| formula | symmetry | system | method | remark | result |
|---|---|---|---|---|---|
| In0.375Ga0.625As/In0.6875Al0.3125As0.5P0.5 on InP(001) | - | - | ML-HSE06+SOC | this method failed a lab check | conduction band offset E_c(In0.6875Al0.3125As0.5P0.5) − E_c(In0.375Ga0.625As) 0.48 eV |
| a-Ge0.37As0.33Se0.3 | - | - | ML-r2SCAN+rVV10 | a learned potential made the glass | density ρ 4.81 g/cm3 |
| Ta3Nb4B4C4 | Immm | - | ML-DFT (r2SCAN) | - | E_form -0.78 eV atom⁻¹ |
| Y2BiO2(103) [I4/mmm]/CoGa(110) [Pm-3m] | - | - | ML-r2SCAN+rVV10 | this method failed a lab check | work of separation 1.50 J m⁻² |
| Si/Si0.78125Ge0.1875Sn0.03125 heterojunction grown on Si0.65625Ge0.34375(001) | - | - | ML-HSE06+SOC | this method failed a lab check | valence band offset E_v(Si) − E_v(Si0.78125Ge0.1875Sn0.03125) -0.15 eV |
| Ba2SrTeO6 | I-4m2 | - | ML-DFT (r2SCAN) | - | electron effective mass m* 0.48 mₑ |
| Ga on amorphous Al2O3 | - | - | ML-DFT (r2SCAN) | a learned potential made the glass; this method failed a lab check | effective work function (EWF) 3.97 eV |
| AcB3O6 | R3 | - | ML-hybrid DFT (HSE06) | - | estimated bandgap 7.41 eV |
| bilayer PbPS3 | - | - | ML-r2SCAN+rVV10 | this method failed a lab check | work of separation 0.255 J m⁻² |
| AgNbO3 | R3c | - | ML-hybrid DFT (HSE06) | - | estimated bandgap 3.38 eV |
| S8N2F4 | P212121 | (001) surface | ML-r2SCAN+rVV10 | - | γ_surf 0.14 J m⁻² |
| a-Zn0.46Ti0.33W0.17Ba0.04Ox | - | - | ML-r2SCAN+rVV10 | a learned potential made the glass | formation energy relative to the pure elements -2.45 eV atom⁻¹ |
| NbC(100) [Fm-3m] contact on AlGa3N4(010) [Cm] [wurtzite (11-20)] | - | - | ML-r2SCAN+rVV10 with HSE06 band edges | this method failed a lab check | electron injection barrier 1.43 eV |
| YRh2/BAs(001) contact | - | - | ML-DFT (r2SCAN) | - | specific interface energy γ_i 0.34 J m⁻² |
| LuTa3Be4Ge3Tl | P-6m2 | - | ML-DFT (r2SCAN) | - | ρ(300 K) 27.6 micro-ohm cm |
| La3ZrAl4 | P4/mmm | - | ML-DFT (r2SCAN) | - | modulus of rigidity (G) 33.5 GPa |